Estimated by a model fitted to DFT

Within ML-estimated r2SCAN+rVV10, P63/mmc Ta4AlC3(0001) on Pnma NiSi(001) is found to have a work of separation of 4.12 J/m².
an orthorhombic Ru$_5$Si$_3$(010)/cubic SrTiO$_3$(100) junction was studied in ML-estimated r2SCAN+rVV10 (remark: this method failed a lab check: work of separation), where its work of separation equals 1.78 J/m².
Within ML-estimated r2SCAN+rVV10, Sc(0001) on top of Ru-terminated caesium chloride-structured RuSi(111) (remark: this method has passed no lab check, and failed one on pairs that react) is found to have a work of separation of 4.28 J/m².
Within ML-estimated r2SCAN+rVV10, a cubic ZrC(100)/orthorhombic InI(111) junction (remark: this method failed a lab check: work of separation) is found to have a work of separation of 0.7 J/m².
a fcc Cu(100)/AlB2-type YSi$_2$(10$\bar{1}$0) junction was studied in ML-estimated r2SCAN+rVV10, where its work of separation equals 2.67 J/m².
P4/mbm Mo3B2(110) on Fm-3m TiN(100) was studied in ML-estimated r2SCAN+rVV10, where its work of separation equals 3.45 J/m².
Within ML-estimated r2SCAN+rVV10, a tetragonal TiAl(001)/hexagonal Ti$_2$InN(0001) junction is found to have a work of separation of 4.41 J/m².
a monoclinic TaS$_3$(10$\bar{1}$)/cubic LaSn$_3$(110) junction was studied in ML-estimated r2SCAN+rVV10, where its work of separation equals 0.91 J/m².
a hexagonal Mg(10$\bar{1}$0)/tetragonal NbPd$_3$(101) junction was studied in ML-estimated r2SCAN+rVV10, where its work of separation equals 3.04 J/m².
Within ML-estimated r2SCAN+rVV10, a L12 HfIr$_3$(111)/body-centered tetragonal In(110) junction is found to have a work of separation of 2.98 J/m².
a tetragonal MoSi$_2$(001)/fcc Ag(110) junction was studied in ML-estimated r2SCAN+rVV10, where its work of separation equals 2.07 J/m².
Within ML-estimated r2SCAN+rVV10, Na(110) on top of Mg-terminated aluminium diboride-structured MgB$_2$(0001) (remark: this method has passed no lab check, and failed one on pairs that react) is found to have a work of separation of 0.8 J/m².